Surrogate-model predictions

* cubic CdSe(110) with a SrCl₂(111) overlayer: estimated r2SCAN+rVV10 work of separation 0.4 J/m²
* Nb₃Au(100) with a LuS(100) overlayer: estimated r2SCAN+rVV10 work of separation 2.5 J/m²
* RuAl₂(111) with a CoSi₂(111) overlayer: estimated r2SCAN+rVV10 (remark: this method failed a lab check: work of separation) work of separation 2.7 J/m²
* La₂O₂S(0001) with an AuSn(101̄1) overlayer: estimated r2SCAN+rVV10 (remark: this method failed a lab check: work of separation) work of separation 0.7 J/m²
* Cmcm ScGe(010) on Pm-3m FeCo(110): estimated r2SCAN+rVV10 work of separation 2.8 J/m²
* NiAl(110)–IrSi(011) interface: estimated r2SCAN+rVV10 (remark: this method has passed no lab check, and failed one on pairs that react) work of separation 2.9 J/m²
* Cu₃TaSe₄(110) with an YScO₃(001) overlayer: estimated r2SCAN+rVV10 work of separation 1 J/m²
* TmOI(001) with a CaSe(100) overlayer: estimated r2SCAN+rVV10 work of separation 0.2 J/m²
* TlBr(110) with a perovskite CaSnO₃(010) overlayer: estimated r2SCAN+rVV10 work of separation 0.8 J/m²
* AlSb(110) with an OsAl₂(001) overlayer: estimated r2SCAN+rVV10 work of separation 1.4 J/m²
* P4132 Nb3Al2C(110) on Im-3m Li(110): estimated r2SCAN+rVV10 work of separation 2.2 J/m²
* In₂O₃(110) with an Y₂O₃(110) overlayer: estimated r2SCAN+rVV10 work of separation 2.8 J/m²
* CaHI(001) with a Pb(100) overlayer: estimated r2SCAN+rVV10 (remark: this method failed a lab check: work of separation) work of separation 0.2 J/m²
* Ge₄As₂Te₇(0001) with a HfIr₃(111) overlayer: estimated r2SCAN+rVV10 (remark: this method failed a lab check: work of separation) work of separation 1.9 J/m²
* CdF₂(110) with a ZrN(100) overlayer: estimated r2SCAN+rVV10 (remark: this method failed a lab check: work of separation) work of separation 2.2 J/m²
* TiN(100) with a Pd₂Ge(101̄0) overlayer: estimated r2SCAN+rVV10 work of separation 1.9 J/m²
* V₂AlC(0001) with an YSb(100) overlayer: estimated r2SCAN+rVV10 work of separation 2.6 J/m²
* Ta₂Ni(110) with a TaN(112̄0) [P6̄m2] overlayer: estimated r2SCAN+rVV10 work of separation 4.8 J/m²
* P63/mmc Ti(10-11) on R-3m SrCN2(01-12): estimated r2SCAN+rVV10 (remark: this method failed a lab check: work of separation) work of separation 1.3 J/m²
* hexagonal CdS(112̄0) with a Pb(100) overlayer: estimated r2SCAN+rVV10 (remark: this method failed a lab check: work of separation) work of separation 0.5 J/m²
* TbZn(110) with a V₃B₂(100) overlayer: estimated r2SCAN+rVV10 work of separation 3.5 J/m²
* ZnSe(110) with a Fe₂B(101) overlayer: estimated r2SCAN+rVV10 (remark: this method failed a lab check: work of separation) work of separation 1.2 J/m²
* AgAlO₂(101̄0) with a Ga₄GeO₈(001) overlayer: estimated r2SCAN+rVV10 work of separation 1.1 J/m²
* P63/mmc Tm(0001) on C2/m Nb2Se(001): estimated r2SCAN+rVV10 work of separation 2.4 J/m²